Estimates for ideal, clean interfaces

Im-3m Ta(110) on R-3m MgCN2(01-12) by ML-estimated r2SCAN+rVV10 (remark: this method failed a lab check: work of separation) => work of separation 1.09 J/m²
TmMg(100) (Pm-3m) on a HfB12(111) (Fm-3m) substrate by ML-estimated r2SCAN+rVV10 => work of separation 4.52 J/m²
Pm-3m MgPd(100) on P6/mmm YCu5(10-10) by ML-estimated r2SCAN+rVV10 => work of separation 3.45 J/m²
Co2B(211) (I4/mcm) on an ErMg(100) (Pm-3m) substrate by ML-estimated r2SCAN+rVV10 => work of separation 3.68 J/m²
Cu2GeTe3(010) (Imm2) on an YbIn(110) (Pm-3m) substrate by ML-estimated r2SCAN+rVV10 => work of separation 1.34 J/m²
TmN(100) (Fm-3m) on a BaMg2Bi2(0001) (P-3m1) substrate by ML-estimated r2SCAN+rVV10 => work of separation 0.95 J/m²
Y3Ge4(001) (Cmcm) on a Fe3Al2Si4(001) (Cmcm) substrate by ML-estimated r2SCAN+rVV10 => work of separation 2.65 J/m²
C2/m TaTe2(20-1) on Pm-3m TaIr3(111) by ML-estimated r2SCAN+rVV10 => work of separation 1.61 J/m²